Estimates, from a fitted model

# ML-estimated band gap energy [eV]; ML-estimated melting point T_m [K]; ML-estimated Debye temperature [K]
Lu0.26Pr0.74VO4 | 3.3 1936 389